Neural-network predictions for possibly hypothetical materials.

ML-r²SCAN run on CaSb4O8 in P-1, (01-1) surface plane finished: ionization energy = 5.6 eV
ML-r2SCAN+U run on SrFe2O4 (strontium iron oxide) in I422, (211) surface plane finished: ionization energy = 5.0 eV
ML-r2SCAN+rVV10 run on K4Tl2S5 in P-1, (212) surface finished: ionization energy = 4.4 eV
ML-r²SCAN run on LiSb3O8 in C2/c, (110) surface plane finished: ionization energy = 7.9 eV
ML-r2SCAN+rVV10 run on AcNdO2Te in Cmcm, (131) surface plane (remark: 4f levels left out) finished: ionization energy = 3.8 eV
ML-r²SCAN run on MgCd7O8 (magnesium cadmium oxide) in P4/nbm, (100) surface plane finished: ionization energy = 5.3 eV
ML-r²SCAN run on scheelite-type KIO4, (001) surface plane finished: ionization energy = 8.0 eV
ML-r2SCAN+rVV10 run on Ta6OI3Cl7 in R32, (01-18) surface plane finished: ionization energy = 4.6 eV
ML-r²SCAN run on In2SbAs in Pmn2_1, (120) surface plane finished: ionization energy = 4.9 eV
ML-r²SCAN run on BeAg2SiTe4 in I-42m, (102) surface plane finished: ionization energy = 5.2 eV
ML-r2SCAN+rVV10 run on GeAs2S4 in R-3m, (0001) surface plane finished: ionization energy = 5.8 eV
ML-r²SCAN run on Lu2ZrO5 (lutetium zirconium oxide) in Pnnm, (110) surface plane finished: ionization energy = 6.2 eV
ML-r²SCAN run on CuS2O7 in P-1, (11-1) surface finished: ionization energy = 8.5 eV
ML-r2SCAN+rVV10 run on Ba3Si2As4 in C2/c, (111) surface finished: ionization energy = 3.4 eV
ML-r²SCAN run on LiYTe2 (lithium yttrium telluride) in P-3m1, (01-15) surface plane finished: ionization energy = 5.0 eV
ML-r2SCAN+rVV10 run on ZnBeS2 (zinc beryllium sulfide) in P2_1/m, (10-3) surface plane finished: ionization energy = 6.5 eV